Crystal; Symmetry; Theory; Static dielectric constant
Rb3K2ReO6; No. 12; ML-r²SCAN+U and HSE06; 13
AgAl3P2Se2; P-4m2; ML-r2SCAN; 9